{"formula": "cubic barium fluoride (111)/cubic aluminum phosphide (110) stack, fit 2", "xc": "ML-r²SCAN+rVV10 with HSE06 band edges", "valence offset (film less substrate) [eV]": -5.1}
{"formula": "cubic gallium nitride (110)/rhombohedral NaInSe2 (10-14) stack", "xc": "ML-r²SCAN+rVV10 with HSE06 band edges", "valence offset (film less substrate) [eV]": -0.3}
{"formula": "cubic magnesium phosphide (100)/monoclinic bismuth vanadate (010) stack", "xc": "ML-r²SCAN+rVV10 with HSE06 band edges", "valence offset (film less substrate) [eV]": 2.1}
{"formula": "cubic germanium telluride (110)/Sc6WO12 (11-20) [R-3] stack", "xc": "ML-r²SCAN+rVV10 with HSE06 band edges", "valence offset (film less substrate) [eV]": 3.2}
{"formula": "P4/nmm LaSF(001) on P42/mnm SnO2(100)", "xc": "ML-r²SCAN+rVV10 with HSE06 band edges", "valence offset (film less substrate) [eV]": 1.6}
{"formula": "cubic ScNiBi (110)/cubic zinc diselenide (110) stack", "xc": "ML-r²SCAN+rVV10 with HSE06 band edges", "valence offset (film less substrate) [eV]": 1.0}
{"formula": "orthorhombic lanthanum scandate (111)/orthorhombic Ag3PSe4 (010) stack", "xc": "ML-r²SCAN+rVV10 with HSE06 band edges", "valence offset (film less substrate) [eV]": -1.6}
{"formula": "R-3m RbHoSe2(10-14) on R3m ZrCl2(0001)", "xc": "ML-r²SCAN+rVV10 with HSE06 band edges", "remark": "4f levels left out", "valence offset (film less substrate) [eV]": -0.4}